Estimated by a model fitted to DFT

cubic PtSn2(110) on top of L12-ordered CuAu3(110)
functional: estimated r2SCAN+rVV10
ideal work of separation: 1.92 J/m²